Q: What does ML-r2SCAN+rVV10 with HSE06 band edges give for Fm-3m NbN(100) on Pnma YScO3(100) (remark: this method failed a lab check)?
A: The φ_Bn is 2.12 eV.

Q: What does ML-r2SCAN give for a largely disordered Al₃Ru/a-Al₂O₃ gate stack, interfacial oxygen 7 nm⁻² (remark: a learned potential made the glass; this method failed a lab check)?
A: The effective metal work function is 3.64 eV.

Task: estimate the ML-r2SCAN with HSE06 band edges result for Ta₂Si deposited on AlN(101̄0) (remark: this method failed a lab check).
Answer: φ_Bn 2.47 eV

Task: estimate the ML-r2SCAN+U result for NiCl₆F₂ in C2/m, No. 12.
Answer: plasma frequency 2.46 eV

Q: What does ML-r2SCAN+rVV10 give for Si–Al–Ca–O glass (19.8 at.% Si, 13.9 at.% Al, 2.9 at.% Ca and 63.4 at.% O) (remark: a learned potential made the glass)?
A: The modulus of elasticity is 82 GPa.

Task: estimate the ML-r2SCAN with HSE06 band edges result for a Ge-on-O substitution in Mg₂HfO₄ in C2/m, No. 12 (remark: further charges may be stable).
Answer: E(0/-) - E_VBM 3.76 eV

Q: What does ML-r2SCAN+rVV10 give for monolayer ZrS3 on HfSiS?
A: The work of separation without relaxation is 0.31 J/m².

Q: What does ML-r2SCAN with HSE06 band edges give for YCu5 on SiGe(001) (remark: this method failed a lab check)?
A: The φ_Bn is 0.38 eV.

Q: What does ML-r2SCAN, averaged at 300 K, over all directions give for ordered Hg₀.₇₅Zn₀.₂₅S in I4̄2m, No. 121?
A: The mean hole effective mass m_h* is 0.76 m₀.

Q: What does ML-r2SCAN+rVV10 give for In3Al5Sb8 in C2/m?
A: The K_0 is 51.0 GPa.

Q: What does ML-r2SCAN+rVV10 give for GeBTe glass (atomic ratio Ge:B:Te = 51:15:34) (remark: a learned potential made the glass)?
A: The modulus of elasticity is 46.4 GPa.

Task: estimate the ML-r2SCAN+rVV10 result for a stack of two LaAsSe₃ monolayers (remark: this method failed a lab check).
Answer: reversible work of separation per unit interface area 0.315 J/m²

Task: estimate the ML-r2SCAN result for a single palladium impurity atom in Ti in P6₃/mmc, No. 194.
Answer: solution energy E_sol (elemental solute reference) -0.73 eV

Task: estimate the ML-r2SCAN result for a Rh₃Al/a-HfO₂ gate stack (remark: a learned potential made the glass; this method failed a lab check).
Answer: effective metal work function 4.42 eV

Q: What does an ML model of the study of adsorption in HSE06 (starting from r2SCAN's structures) give for a (101̄4)-oriented surface of ScZrN₂ in R3̄m, No. 166?
A: The Cl adsorption energy (HSE06) is -1.91 eV.

Task: estimate the ML-r2SCAN+U result for Na2NiIn2O5 in R3m (at 300 K).
Answer: isotopically pure κ_ph 8.2 W/(m·K)

Task: estimate the ML-r2SCAN result for an Au₃Ag/a-SiO₂ gate stack (remark: a learned potential made the glass).
Answer: ideal work of separation with unrelaxed surfaces 0.18 J/m²

Q: What does ML-r2SCAN+rVV10 give for Ta(110) on a PbO(001) (litharge type) substrate (remark: this method failed a lab check)?
A: The interfacial cleavage energy is 1.00 J/m².

Q: What does ML-r2SCAN+U give for a neutral O vacancy in Nb₄O₇ in P1̄, No. 2 (O-rich chemical potentials)?
A: The E_form is 5.58 eV.

Q: What does ML-r2SCAN+rVV10 give for CsCdPuS₃ in Cmcm, No. 63?
A: The estimated bandgap energy is 0.71 eV.

Q: What does ML-r2SCAN give for a neutral Ag vacancy in Co₂Ga₂Ag in P3̄m1, No. 164 (Ag-rich chemical potentials)?
A: The E_form is 0.29 eV.

Task: estimate the ML-r2SCAN+rVV10 result for K₂AgCl₃ in P3̄, No. 147.
Answer: hole eff. mass 8.0 m₀

Q: What does ML-r2SCAN+rVV10 with HSE06 band edges give for a film of GaO₂H(100) on ZnTe(111)A, lattice match 3?
A: The VBO (GaO₂H relative to ZnTe) is -4.38 eV.

Task: estimate the ML-r2SCAN+rVV10 result for Re(0001) on a C(001) (diamond structure) substrate (remark: this method failed a lab check).
Answer: interfacial cleavage energy 4.19 J/m²